A fitted model's guesses for real and hypothetical materials:

I4/mcm Fe2B(211) on Fm-3m LaSe(100); ML-r²SCAN+rVV10 (remark: this method failed a lab check); work of separation 2.1 J/m²